Surrogate-model predictions

ML-predicted r2SCAN+rVV10 gives AuZn(100) with an yttrium dihydride (110) overlayer a work of separation (WoS) of 2.14 J/m2. ML-predicted r2SCAN+rVV10 gives Y5Si3(10-10) with a FeAl6(001) overlayer a work of separation (WoS) of 2.63 J/m2. ML-predicted r2SCAN+rVV10 gives ceria(110) with a Ta2GaC(0001) overlayer (remark: this method failed a lab check: work of separation) a work of separation (WoS) of 2.97 J/m2. ML-predicted r2SCAN+rVV10 gives lead telluride (111) with a TiRe(100) overlayer (remark: this method failed a lab check: work of separation) a work of separation (WoS) of 2.26 J/m2. ML-predicted r2SCAN+rVV10 gives the platinum(001)/W-terminated CuAl2-type ditungsten boride (001) interface (remark: this method has passed no lab check, and failed one on pairs that react) an interfacial cleavage energy of 6.7 J/m2. ML-predicted r2SCAN+rVV10 predicts that RbLaS2(10-14) with a FeAl3Si2(110) overlayer (remark: this method failed a lab check: work of separation) has a work of separation (WoS) of 0.82 J/m2. ML-predicted r2SCAN+rVV10 gives tungsten disulfide (0001) with an InGaO3(0001) overlayer a work of separation (WoS) of 0.24 J/m2. ML-predicted r2SCAN+rVV10 gives NbAu2(10-10) with a VNi3(101) overlayer a work of separation (WoS) of 5 J/m2. ML-predicted r2SCAN+rVV10 gives SrNb4O6(001) with a ScPt3(110) overlayer a work of separation (WoS) of 1.94 J/m2. ML-predicted r2SCAN+rVV10 predicts that Fm-3m NdSe(100) on Im-3m Li(111) has a work of separation (WoS) of 0.93 J/m2. ML-predicted r2SCAN+rVV10 gives TbZn(111) with a TmTl(111) overlayer a work of separation (WoS) of 3.1 J/m2. ML-predicted r2SCAN+rVV10 gives iron platinum (001) with a tetrairon nitride (111) overlayer a work of separation (WoS) of 5.45 J/m2. ML-predicted r2SCAN+rVV10 gives NdGa2(0001) with a MgCu2(111) overlayer a work of separation (WoS) of 2.64 J/m2. ML-predicted r2SCAN+rVV10 predicts that P-3m1 Ni2In3(10-10) on Pm-3m Ti3InN(111) has a work of separation (WoS) of 3.12 J/m2. ML-predicted r2SCAN+rVV10 predicts that P63mc MoN(11-20) on P6/mmm NbB2(11-20) has a work of separation (WoS) of 3.5 J/m2. ML-predicted r2SCAN+rVV10 predicts that the aluminum(111)/rock salt-type tantalum carbide (110) interface (remark: this method has passed no lab check, and failed one on pairs that react) has an interfacial cleavage energy of 3.66 J/m2.